ML estimates for known or invented materials

ordered In₀.₈Ga₁.₂S₅ (space group #166)
functional: ML-r²SCAN+rVV10
mean phonon frequency: 226 cm^-1

C₂S₆Ti (space group #14)
functional: ML-r2SCAN
mean phonon frequency: 353 cm^-1